None of the values below was calculated or measured; each is a machine-learned estimate of what the named method would yield. Some random noise has been added.

Applied to a cluster of four B substituted next to a vacancy in diamond cubic Si (Fd-3m) with one tantalum atom in an interstitial position attached, ML-predicted HSE06 gives the trap binding energy (last interstitial only, all species neutral, positive if trapped) as 4.42 eV.
The predicted relaxed separation work for Y(0001) on Mo-terminated Mo2B(001) with 12.0 sulfur atoms per square nanometre between them (remark: this method has passed no lab check, and failed one on pairs that react), using ML-predicted r2SCAN+rVV10, is about 1.68 J/m2.
The ML-predicted r2SCAN+rVV10 number for the relaxed work of separation (cost per unit area of detaching the film, with the impurity on the more favourable face) of Ga(010) on CaTiO3(001) with 12.1 atoms of fluorine per square nanometre where the two meet (remark: this method failed a lab check: a work of adhesion's change between two substrates) is 1.3 J/m2.
Entry for an extra cobalt atom between lattice sites at the interface that Si(110) forms with CaSi (remark: an idealized interface): ML-predicted r2SCAN segregation energy per atom (most stable interface position minus a position inside the semiconductor) = about -1.2 eV.
The ML-predicted r2SCAN+rVV10 prediction for the relaxed work of adhesion of an interface holding chromium at a coverage of 1/2 ML between Ir(111) and Ti-terminated Ti5Si3(10-11) (remark: this method has passed no lab check, and failed one on pairs that react) is 5.0 J/m2.
Q: What is the ML-predicted r2SCAN segregation energy (best interface site versus semiconductor bulk, negative values favour pile-up) for the gold interstitial placed at the WGe2 (MoSi2 type)-on-Si(111) interface (remark: an idealized interface)? A: -1.91 eV.
At the ML-predicted r2SCAN level, the segregation energy per atom (most stable interface position minus a position inside the semiconductor) for an extra silver atom between lattice sites at the interface of Si(001) with an overlayer of TiGa3 (remark: an idealized interface) is -2.16 eV.
Property: segregation energy (minimum dopant energy over interface sites minus its energy within the semiconductor); system: one manganese atom in an interstitial position in the interfacial region of Yb/Si(001) (remark: an idealized interface); ML-predicted r2SCAN value: -1.89 eV.
The solute segregation energy (energy with the dopant at its preferred interface site less that with it in the semiconductor) that ML-predicted r2SCAN assigns to a single aluminum atom replacing Si at the interface of WB on Si(001) (remark: an idealized interface) is -1.6 eV.
With the ML-predicted r2SCAN functional, the segregation energy (dopant energy at the best interface site minus that inside the semiconductor) for the Tl/Si(001) heterointerface hosting an extra ruthenium atom between lattice sites (remark: an idealized interface) works out to -1.1 eV.
Note that the ML-predicted r2SCAN segregation energy for interstitial boron at the plane of contact between Zr2Cu and Si(001) (remark: an idealized interface) is about -4.34 eV.
The ML-predicted HSE06 value of the binding energy for neutral pair from neutral constituents (positive = bound) for Li_i–Va_Si in 3C-SiC is 4.7 eV.
With ML-predicted r2SCAN, the work of separation after relaxation for the interface between Cu(001) and polar orthorhombic hafnia-type HfO2(110) containing fluorine at 1/2 monolayer coverage (remark: not checked against measurements) is about 0.98 J/m2.
ML-predicted r2SCAN interfacial dopant segregation energy for one zirconium atom in an interstitial position at the Si(001) face beneath a layer of a-HfTiO4 (remark: an idealized interface; a learned potential made the glass): -0.5 eV.
ML-predicted HSE06 | O on Se's site next to Sb on W's site in 2H-WSe2 (P63/mmc) | binding energy (positive if they attract) (between neutral defects) | 0.5 eV
Our ML-predicted HSE06 estimate of the incremental binding energy (separate cluster and interstitial minus the combined complex, all neutral) for the defect in diamond-cubic Ge (Fd-3m) made by adding interstitial molybdenum to the vacancy-centred Be4V cluster is about 1.29 eV.
